K<sub>2</sub>Cd<sub>2</sub>Te<sub>3</sub> (C2/c, no. 15) by ML-r²SCAN => ε<sub>inf</sub> 5.64